Within ML-r2SCAN meta-GGA, the (01$\bar{1}$2) surface plane of rhombohedral Ti$_5$Sn$_2$C$_3$ in R$\bar{3}$m is found to have an E$_{ad}$ of F using r²SCAN of -1.96 eV. Within ML-r2SCAN+rVV10, RuS$_2$(100) grown on Ba$_3$V$_2$O$_8$(01$\bar{1}$2) (remark: this method failed a lab check) is found to have a work per unit area to separate the interface into two free surfaces of 0.73 J/m2. Ca$_2$V$_2$O$_7$(001) on an InP(100) substrate was studied in ML-r2SCAN+rVV10 with HSE06 band edges, where its valence band offset ΔE$_v$ (positive if lower in the substrate) equals -3.49 eV. Within ML-r2SCAN+rVV10 with HSE06 band edges, CuAu(101) bonded to C(110) (diamond type) is found to have a φ$_{Bn}$ of 4.04 eV.